Estimates, from a fitted model

# ML-estimated energy gap [eV]
TaLa4Nb5O21, 3.8
Cs2RbVCl6, 2.5
CsPbI2.56Cl0.44, 1.9
BaNaPS4, 3.9
Y0.95Gd0.05O0.7H1.6, 2.9
CdTeF, 1.7
Bi2HIO2, 1.8
AsP6H12Se3O3F3, 3.4